Surrogate-model predictions for real and hypothetical materials

| crystal | symmetry | theory | Drude plasma frequency [eV] |
|---|---|---|---|
| Nb6WMo5 | Immm, orthorhombic | ML-r²SCAN | 7.44 |
| SrNiPN | P4/nmm, tetragonal | ML-r²SCAN | 3.31 |